Surrogate-model predictions

Q: What does estimated r2SCAN+rVV10 give for P42/mnm GeO2(110) on Imma Zn2SnO4(001) [spinel (100)]?
A: The separation work is 1.4 J m⁻².

Task: estimate the estimated r2SCAN+rVV10 result for a HfTe$_{5}$(010)/Pt$_{2}$Si$_{3}$(0001) junction.
Answer: separation work 0.9 J m⁻²

Q: What does estimated r2SCAN+rVV10 give for Pm-3m PdCu3(110) on P-31m Ta2N(10-10)?
A: The separation work is 3.6 J m⁻².

Task: estimate the estimated r2SCAN+rVV10 result for Im-3m V(110) on C2/m HgCdO2(11-1) (remark: this method failed a lab check: work of separation).
Answer: separation work 4.1 J m⁻²

Q: What does estimated r2SCAN+rVV10 give for a MnAl(001)/Bi$_{2}$O$_{2}$Se(112) junction (remark: this method failed a lab check: work of separation)?
A: The separation work is 1.9 J m⁻².

Q: What does estimated r2SCAN+rVV10 give for a SrPd$_{2}$(100)/hexagonal MoS$_{2}$(0001) junction (remark: this method failed a lab check: work of separation)?
A: The separation work is 1.3 J m⁻².

Task: estimate the estimated r2SCAN+rVV10 result for a Ti$_{2}$AlC(0001)/LaSe(100) junction.
Answer: separation work 2 J m⁻²

Task: estimate the estimated r2SCAN+rVV10 result for FeB-structured TiB(101) with a Rh(001) overlayer (remark: this method has passed no lab check, and failed one on pairs that react).
Answer: ideal work of separation (W$_{sep}$) 5.3 J m⁻²

Q: What does estimated r2SCAN+rVV10 give for a Tc(0001)/ZrNi$_{3}$(0001) junction?
A: The separation work is 4.9 J m⁻².

Task: estimate the estimated r2SCAN+rVV10 result for Pnma SrNbO3(010) on I41/amd ScVO4(101) (remark: this method failed a lab check: work of separation).
Answer: separation work 2 J m⁻²

Task: estimate the estimated r2SCAN+rVV10 result for aluminium diboride-structured YB$_{2}$(10$\bar{1}$1) with a W(110) overlayer (remark: this method has passed no lab check, and failed one on pairs that react).
Answer: ideal work of separation (W$_{sep}$) 3.5 J m⁻²

Q: What does estimated r2SCAN+rVV10 give for a Sr$_{2}$Nb$_{2}$O$_{7}$(010)/Rb$_{2}$Se(110) junction?
A: The separation work is 0.7 J m⁻².